Estimated by a model fitted to DFT

## Cmcm Hf3AlN(021) on Pnma HfSi(001)
ML-predicted r2SCAN+rVV10 results
work of separation: 3.28 J/m²

## Cmcm tantalum monoboride (010) on a F$\bar{4}$3m indium antimonide (110) substrate
ML-predicted r2SCAN+rVV10 results
remark: this method failed a lab check: work of separation
work of separation: 2.87 J/m²